Estimates for ideal, clean interfaces

According to ML-predicted r²SCAN+rVV10, P63/mmc Ti2GaC(0001) on P63/mcm Hf5Si3(0001) has a work of separation of 4.3 J/m2.

At the ML-predicted r²SCAN+rVV10 level, tetragonal SrBr2(001) covered by orthorhombic CoGe2(110) (remark: this method failed a lab check: work of separation) shows a work of separation of 0.6 J/m2.